Task: estimate the ML-HSE06, on the structure from r²SCAN+U, of the electrons alone, at long wavelengths result for LiGdTi4PO12 in P2/c.
Answer: linear birefringence 0.26

Task: estimate the ML-r²SCAN result for LaMnIn2 in P4/nmm, no. 129.
Answer: maximum magnetic moment on an individual atom 4 μ_B

Task: estimate the ML-r²SCAN result for KZn(BH4)3 in Cm, no. 8.
Answer: largest longitudinal piezoelectric stress constant 0.1 C m⁻²

Task: estimate the ML-r²SCAN+rVV10, against HSE06's band edges result for Na incorporated on the Cd sublattice in Cd2ZnBeS4 in I-4, no. 82.
Answer: deepest defect transition level, from the nearer of the VBM and CBM 0.5 eV

Q: What does ML-r²SCAN give for ZnSO4·H2O in C2/c?
A: The sub-bandgap reflectance is 0.058.

Task: estimate the ML-r²SCAN result for YHf2Zn6 in P6/mmm, no. 191.
Answer: product of resistivity and mean free path 14 ×10⁻¹⁶ Ω m²

Q: What does ML-r²SCAN give for Na3NbO4 in P2/c, no. 13?
A: The maximum IR mode intensity is 994 km/mol.

Task: estimate the ML-r²SCAN+rVV10 and r²SCAN result for Cs2AsTe4 in C2/m, no. 12.
Answer: hole polaron coupling constant (Froehlich alpha) 1.4

Task: estimate the ML-r²SCAN result for La4TiAl12 in Im-3m, no. 229 (remark: probably metallic, and in good metals electrons carry most of the heat).
Answer: minimum lattice thermal conductivity κ_min 0.9 W/m-K

Q: What does ML-r²SCAN give for HoZn in Im-3m, no. 229?
A: The lowest-energy plasmon is 13 eV.

Q: What does ML-r²SCAN+rVV10 shifted to the HSE06 gap give for C6H4CdN2O4S3 in P2_12_12_1, no. 19?
A: The Abbe's number is 21.

Task: estimate the ML-r²SCAN+rVV10 result for KAuPuBr6 in C2, no. 5.
Answer: energy offset ΔE to the next same-spin valence band 0.09 eV

Task: estimate the ML-HSE06, on the structure from r²SCAN+U, of the electrons alone, at long wavelengths result for Sc2FeCoO6 in P1.
Answer: RI 2.3

Task: estimate the ML-r²SCAN+rVV10 shifted to the HSE06 gap result for Cs3Li2PuH9 in P-3m1.
Answer: refractive index n in the crystallographic c direction at λ = 589 nm 1.9

Task: estimate the ML-r²SCAN+rVV10 result for Nb3ZnBiN3 in I4mm.
Answer: longitudinal sound velocity 4.8 km/s

Task: estimate the ML-r²SCAN + spin-orbit coupling result for BaNa2Nb2W3O16 in Imm2, no. 44.
Answer: spin splitting ΔCB 10 meV

Task: estimate the ML-HSE06 result for the (103) face of C9H7BrNiN3O2 in P-1, no. 2 (from the bulk band edges).
Answer: E_vac − E_CBM 3.4 eV

Task: estimate the ML-r²SCAN+U and HSE06 result for BaMo2(P2O7)2 in C2/c, no. 15.
Answer: electronic contribution to the polarizability 26 Å³ per formula unit

Q: What does ML-r²SCAN+rVV10 give for Sr2SiTe2S2 in P2_1/m, no. 11?
A: The vibrational free energy F_vib at T = 200 K is 2 meV atom⁻¹.

Q: What does ML-r²SCAN give for the (21-34) face of Sc6SO12 in R-3, no. 148?
A: The tensile surface stress τ averaged over in-plane directions is 0.5 N/m.

Task: estimate the ML-r²SCAN result for Al6ScBi2 in P21.
Answer: Ranganathan–Ostoja-Starzewski anisotropy index 0.7

Q: What does ML-r²SCAN+U give for Cr3Ga21O16F32 in P-6, no. 174?
A: The energy offset of the next same-spin conduction band is 0.1 eV.

Task: estimate the ML-r²SCAN with HSE06 band edges result for Mo3P on InGaAs2(001) (remark: this method failed a lab check).
Answer: Schottky barrier height for holes 0.5 eV

Task: estimate the ML-r²SCAN result for Fe3LaCu2Ni3 in P-62m, no. 189.
Answer: lowest-energy plasmon 11 eV